Ta(110) bonded to Y2Si2O7(111) by ML-r²SCAN+rVV10 with HSE06 band edges => Ec − EF at the interface 1.94 eV
W(110) bonded to rutile-structured GeO2(110) by ML-r²SCAN+rVV10 with HSE06 band edges => Ec − EF at the interface 0.77 eV
Y(0001) bonded to CaTiO3(001) by ML-r²SCAN+rVV10 with HSE06 band edges => Ec − EF at the interface -0.01 eV
TiAl(101) bonded to LaInO3(010) by ML-r²SCAN+rVV10 with HSE06 band edges => Ec − EF at the interface 0.98 eV
V(110) bonded to Ta2O5(100) by ML-r²SCAN+rVV10 with HSE06 band edges => Ec − EF at the interface 0.82 eV
Pd(001) bonded to Al-terminated LiAlO2(101) by ML-r²SCAN+rVV10 with HSE06 band edges => Ec − EF at the interface 3.73 eV
Au(001) on NaCl(001) (rock salt structure) by ML-r²SCAN+rVV10 with HSE06 band edges => Ec − EF at the interface 3.48 eV
Ce(001) bonded to LaOCl(001) by ML-r²SCAN+rVV10 with HSE06 band edges => Ec − EF at the interface 0.82 eV
Tl(0001) bonded to HfSiO4(100) by ML-r²SCAN+rVV10 with HSE06 band edges => Ec − EF at the interface 2.10 eV
Pb(111) bonded to BeAl2O4(100) by ML-r²SCAN+rVV10 with HSE06 band edges => Ec − EF at the interface 4.86 eV
Pd(111) bonded to CaZrO3(001) by ML-r²SCAN+rVV10 with HSE06 band edges => Ec − EF at the interface 2.52 eV
Ba(110) bonded to Si2N2O(110) by ML-r²SCAN+rVV10 with HSE06 band edges => Ec − EF at the interface 3.07 eV